formula  symmetry  system  theory  remark  result
RbUSbO$_6$(001) slab  P2$_1$/c  from the bulk band edges  ML-DFT (r2SCAN)  -  ionization potential (IP) 5.8 eV
Pd(111) bonded to BeO(10−10) (wurtzite type)  -  -  ML-r²SCAN+rVV10 with HSE06 band edges  -  n-type Schottky barrier height 5.9 eV
Te$_4$H$_6$MnO$_5$  P2$_1$2$_1$2  -  ML-r²SCAN+U+rVV10  -  shear elastic modulus 11 GPa
Fe5Si2  Ibam  -  ML-DFT (r2SCAN)  without LO-TO splitting  maximum zone-center phonon frequency (no LO-TO splitting) 407 1/cm
Sr$_2$Zn$_2$GeSi  P-6m2  -  ML-DFT (r2SCAN)  -  shear elastic modulus 42 GPa
Zr(0001) bonded to B$_2$O$_3$(01−11) (trigonal boria type)  -  -  ML-r²SCAN+rVV10  this method failed a lab check  work of separation 1.3 J/m2
film of NiZn on Si(100), with O segregation  -  -  ML-r²SCAN with HSE06 band edges  this method failed a lab check  n-type Schottky barrier height 0.5 eV
BaGeSi$_3$O$_9$  P-6c2  Rb substituting for Ba (Rb$_{\mathrm{Ba}}$), at the defect's most favorable μ limit  ML-r²SCAN with HSE06 band edges  further charges may be stable  defect formation enthalpy with the Fermi energy at midgap 0.1 eV